Estimates from a network trained on simulations (not first-principles results).

Compound & Symmetry & System & Functional & Remark & Result \\
\hline
yttrium promethium oxide Y$_{3}$PmO$_{6}$ & Cmc2$_{1}$ & Cl substituting for O (Cl$_{\mathrm{O}}$), in the growth that favours it most & ML-r2SCAN with HSE06 band edges & further charges may be stable & formation energy (E$_{F}$ = E$_{g}$/2) 0.23 eV \\
Cs5SnAs2P & Pnma & - & ML-r2SCAN+rVV10 & - & electron band mass 0.77 m_0 \\
yttrium cobalt boride Y$_{4}$Co$_{17}$B$_{3}$ & P6/mmm & - & ML-DFT-r2SCAN & - & estimated bandgap 0.00 eV \\
lutetium nickel vanadium oxide LuNiVO$_{5}$ & P$\bar{1}$ & - & ML-DFT-r2SCAN & - & K$_{0}$ 121 GPa \\